compound  space group  case  functional  remark  result
NaNbO$_{8}$As$_{2}$  P6$_{3}$/m, #176  -  ML-r2SCAN meta-GGA  -  shear modulus 28 GPa
Pt$_{5}$Se$_{4}$(001)/BeO(11$\bar{2}$0) interface  -  -  ML-r2SCAN+rVV10 with HSE06 band edges  this method failed a lab check  electron barrier 5.6 eV
Na$_{2}$HfGa$_{2}$O$_{6}$  R$\bar{3}$, #148  -  ML-r2SCAN meta-GGA  -  electron effective mass 0.4 m_e
SbAsTe$_{3}$  C2/m, #12  -  ML-r2SCAN+U+rVV10  -  shear modulus 17 GPa
Pt$_{8}$TiSc$_{6}$Y  P6$_{3}$/mcm, #193  -  ML-r2SCAN meta-GGA  -  shear modulus 46 GPa
Ta$_{3}$LiN$_{4}$ (001) surface  Pmma, #51  -  ML-r2SCAN meta-GGA  -  work function 3.7 eV
InLaBaSe$_{4}$  P2$_{1}$/m, #11  -  ML-r2SCAN+rVV10  -  hole mass 0.6 m_e
Rh$_{7}$Cr$_{12}$AlO$_{48}$  R3, #146  -  ML-r2SCAN+U  -  shear modulus 32 GPa
P63mc PbI2(0001) [4H polytype] on Fm-3m SrCl2(111)  -  -  ML-r2SCAN+rVV10  this method failed a lab check  work of separation 0.2 J/m²
MgCu$_{2}$Tm$_{2}$ (201) surface  P4/mbm, #127  -  ML-r2SCAN meta-GGA  -  work function 3.5 eV
V$_{2}$Sr$_{3}$S$_{8}$  R$\bar{3}$m, #166  -  ML-r2SCAN and r2SCAN+rVV10  -  electronic permittivity 6.3
Fe(110)/MgS(100)  -  -  ML-r2SCAN+rVV10  this method failed a lab check  work of separation 1.3 J/m²
amorphous ZrO$_{2}$ with a CoSr metal gate  -  -  ML-r2SCAN meta-GGA  a learned potential made the glass; this method failed a lab check  effective work function 3.5 eV
Bi-doped Ru at 750 K  -  -  ML-r2SCAN meta-GGA  -  free energy of segregation to grain boundaries -1.0 eV
Ni$_{2}$Os$_{7}$Mo$_{6}$Se$_{3}$ (100) surface  Pmm2, #25  -  ML-r2SCAN meta-GGA  -  adsorption energy of N by r2SCAN 0.3 eV
NiP2O3S3  R3  -  ML-r2SCAN+rVV10  without LO-TO splitting  highest zone-center phonon 1093 cm-1
La$_{3}$Tl$_{2}$Po$_{5}$Pd$_{2}$Au$_{3}$ (11$\bar{2}$1) surface  P$\bar{6}$2m, #189  -  ML-RPBE  -  adsorption energy of CO by RPBE -0.7 eV
SnSc$_{4}$Hf$_{2}$Ge$_{2}$  Ama2, #40  -  ML-r2SCAN meta-GGA  -  shear modulus 55 GPa
HfPb$_{2}$O$_{4}$  P4$_{2}$/mbc, #135  oxygen vacancy ($\mathrm{V_{O}}$), under the most favorable growth conditions for the defect  ML-r2SCAN with HSE06 band edges  further charges may be stable  formation energy with Fermi level in mid gap 1.2 eV
RuAs$_{2}$(010)/Si(111)  -  -  ML-r2SCAN+rVV10  this method failed a lab check  work of separation 2.3 J/m²
OsHfSi$_{2}$  P2$_{1}$/m, #11  -  ML-r2SCAN meta-GGA  -  shear modulus 90 GPa
non-crystalline Al$_{26.8}$Te$_{8.4}$Sc$_{3.1}$O$_{61.7}$  -  -  ML-r2SCAN with HSE06's shift  a learned potential made the glass; this method failed a lab check  predicted Tauc gap 4.3 eV
crystalline W3ZrN4 on amorphous ZrO2 with 4.5 O/nm² between them  -  -  ML-r2SCAN meta-GGA  a learned potential made the glass; this method failed a lab check  effective work function 4.4 eV
K2BSn3  Cmc21  -  ML-r2SCAN meta-GGA  -  plasma frequency 2.2 eV